compound & space group & system & theory & remark & transition level above valence band (+1/0) [eV] \\
\hline
Zn3ZrO5 & Cmcm, orthorhombic & antisite Zn on the O sublattice (Zn_O) & ML-DD-RSH-CAM & further charges may be stable & 4.0 \\
AlAs & P63mc, hexagonal & Al self-interstitial (Al_i) & ML-DD-RSH-CAM & further charges may be stable & 2.3 \\
InGaTe3 & Cc, monoclinic & Te self-interstitial (Te_i) & ML-r2SCAN+rVV10 with HSE06 band edges & further charges may be stable & 0.2 \\
CaO & Fm-3m & interstitial Ca & ML-r2SCAN+rVV10 with HSE06 band edges & further charges may be stable & 5.2 \\